Estimated by a model fitted to DFT

| Crystal | Functional | Remark | Work of interfacial separation [J/m²] |
|---|---|---|---|
| orthorhombic La2TiO5 (001) on a tetragonal SrWO4 (001) substrate | ML-estimated r2SCAN+rVV10 | - | 1.2 |
| MgCu2-type YNi2 (111) on a body-centered cubic Ta (100) substrate | ML-estimated r2SCAN+rVV10 | - | 3.4 |
| tetragonal MoSi2 (110) on a CaF2-type NiSi2 (110) substrate | ML-estimated r2SCAN+rVV10 | - | 2.7 |
| tetragonal TiAl3 (001) on a cubic TiNiSn (100) substrate | ML-estimated r2SCAN+rVV10 | this method failed a lab check: work of separation | 3.2 |
| cubic LaS (100) on a B3 BeTe (110) substrate | ML-estimated r2SCAN+rVV10 | this method failed a lab check: work of separation | 0.6 |
| tetragonal Hf3Te2 (001) on a NaCl-type ThP (100) substrate | ML-estimated r2SCAN+rVV10 | - | 0.7 |
| I4/mmm Mn2Au(110) on Fm-3m Ag(110) | ML-estimated r2SCAN+rVV10 | - | 2 |
| tetragonal NbRu (101) on an orthorhombic Cu3Sn (100) substrate | ML-estimated r2SCAN+rVV10 | - | 3.5 |